# A fitted model's guesses (not calculations)

formula; space group; theory; result
trigonal Ti2Ni3As4; P3m1, no. 156; ML-r2SCAN+rVV10; E_f -0.61 eV atom⁻¹
triclinic MgF3·HF; P-1, no. 2; ML-r2SCAN+rVV10; K_0 40.5 GPa